Rough figures, taken from calculations and perturbed at random

- wurtzite AlN, V_N vacancy beside silicon on the aluminum site: approximate HSE06 0/-1 level, VBM-referenced 4.53 eV
- bixbyite Sc2O3, substitutional F on the O sublattice next to a V_Sc vacancy: approximate HSE06 (remark: the host may rearrange around F_O–v_Sc(+1)) +1/-2 thermodynamic level (from VBM) 0.99 eV
- wurtzite GaN (space group P63mc), complex of the N_i defect and substitutional Fe on the Ga site at nearest-neighbour separation: approximate HSE06 +1/0 level relative to the VBM 1.96 eV
- beta-Si3N4 (space group P63/m), complex of C replacing a Si atom and a missing Si atom: approximate HSE06 (remark: C_Si–v_Si(-4) may not be converged; some electrons of C_Si–v_Si(-6) may be the host's own; C_Si–v_Si(-6) may not be converged; C_Si–v_Si can rearrange into a lower defect) (-4/-6) level measured from the valence band maximum 4.96 eV
- monoclinic ZrO2, N substituting for O: approximate HSE06 thermodynamic charge transition level (+5/+4) from the valence band 0.71 eV
- 4H-SiC, Cl on C's site next to a vacancy of C: approximate HSE06 (remark: Cl_C–v_C(+1) has rearranged away from the named sites; Cl_C–v_C(0) has rearranged away from the named sites) (+1/0) level measured from the valence band maximum 2.64 eV
- monoclinic HfO2, first-neighbour pair formed by F occupying one O site and substitutional Y on the Hf site: approximate HSE06 transition level for 0/-1 relative to the VBM 5.3 eV
- diamond cubic Si, Au substituting for Si immediately neighbouring B at a site normally held by Si: approximate HSE06 transition level for +1/0 relative to the VBM -0.2 eV
- InGaZnO4 (space group P2/m), F_O-W_In complex, an ordered alloy: approximate HSE06 thermodynamic charge transition level (+3/+2) from the valence band 2.38 eV
- theta-Al2O3, complex of Si on the Al sublattice and a vacancy left by a missing O atom at nearest-neighbour separation: approximate HSE06 (remark: Si_Al–v_O(-4) can rearrange into a lower defect; some electrons of Si_Al–v_O(-4) may be the host's own; Si_Al–v_O(-4) may not be converged) transition level above valence band (-1/-4) 6.15 eV
- bixbyite Y2O3, one Al atom in place of a host Y atom and Si occupying one Y site on neighbouring sites: approximate HSE06 E(+2/+1) − E_VBM 1.07 eV
- hafnon, HfSiO4, nearest-neighbor pair of a titanium atom occupying a hafnium site and aluminum on the silicon site: approximate HSE06 energy of the 0/-1 transition above the valence band top 0.31 eV
- low quartz (SiO2), C on Si's site next to interstitial Cu: approximate HSE06 (remark: C_Si–Cu_i(-2) can rearrange into a lower defect; the host may rearrange around C_Si–Cu_i(-2); some electrons of C_Si–Cu_i(-2) may be the host's own; C_Si–Cu_i(-3) can rearrange into a lower defect; the host may rearrange around C_Si–Cu_i(-3); some electrons of C_Si–Cu_i(-3) may be the host's own; C_Si–Cu_i(-3) may not be converged; C_Si–Cu_i can rearrange into a lower defect) ε(-2/-3) above the valence band maximum 8.17 eV
- CaF2 (space group Fm-3m), interstitial H next to interstitial H: approximate HSE06 transition level for +2/0 relative to the VBM 3.94 eV
- beta-Ga2O3, Li on Ga's site next to Li on Ga's site: approximate HSE06 (remark: Li_Ga–Li_Ga(-4) may not be converged) ε(-3/-4) above the valence band maximum 2.7 eV
- cubic BN, N vacancy: approximate HSE06 (remark: v_N can rearrange into a lower defect) location of ε(+1/0) above the valence band edge 4.82 eV
- HfZrO4 (space group Pc), vacancy on the O site next to a V_Zr vacancy, an ordered alloy: approximate HSE06 (remark: v_O–v_Zr(-6) may not be converged) position of the -4/-6 level above the VBM 5.76 eV
- 2H-MoS2 (space group P63/mmc), complex of a C_S substitution and a F_S substitution: approximate HSE06 energy of the 0/-1 transition above the valence band top 0.37 eV